# ML estimates for possibly hypothetical materials (not simulated directly)

With ML-r2SCAN+U, we obtain for PbPtPd2Ti6Mg2O18 [P-1] a mh* of 6 m_e.